Approximate values from a learned model for materials that may not exist:

[ML-r2SCAN] La3Ag2B3O10 (P21/c): predicted least direct gap slope with log volume = -1.65 eV
[ML-r²SCAN shifted to the HSE06 gap+SOC] LaBiI6 (Cm): efficiency of an ideal solar cell 0.5 μm thick by direct absorption = 14.6 %
[ML-r2SCAN] Ho3Ru2ZnSn3 (P-62m): highest plasma frequency = 4.35 eV
[ML-r2SCAN] Hf2Cr7Ge5 (P6222) (remark: probably metallic, and in good metals electrons carry most of the heat): minimum lattice thermal conductivity = 1.03 W/(m K)
[ML-r2SCAN] Li3RaP2 (C2/m): predicted least direct gap = 1.09 eV
[ML-r²SCAN+U] MnBa2F6 (P21/c): largest spin moment within a sphere = 4.20 μB
[ML-r²SCAN+rVV10 and r²SCAN] Al2Te5 (Cc): highest polar longitudinal frequency = 362 cm-1
[ML-r2SCAN] Co2MnPdSe6 (R3): Curie Weiss temperature = 236 K
[ML-r2SCAN] TbAsSe (Pnma): vibrational free energy (100 K) = 20.3 meV/atom
[ML-r2SCAN] Ag2CrAlS4 (I-4): strongest infrared line's intensity = 991 km/mol
[ML-r²SCAN+SOC] CsK2Mg3Cd9P9 (P-31c): r2SCAN gap with the coupling = 0.80 eV
[ML-r²SCAN+rVV10] BaLaInS4 (P21/m): elastic constant (C11) = 73 GPa
[ML-r2SCAN] Na3WO3F3 (R3): vibrational free energy (200 K) = 43.0 meV/atom
[ML-r2SCAN] Na2NiAl7 (P-4m2): colour CIELAB (L*) = 83.2
[ML-r²SCAN+rVV10 and r²SCAN] MgHgTe2 (I-42d): elastic constant (C33) = 50 GPa
[ML-r2SCAN] Sc2Nb3Mg4 (P4/mmm): states at Fermi level = 0.67 per eV per atom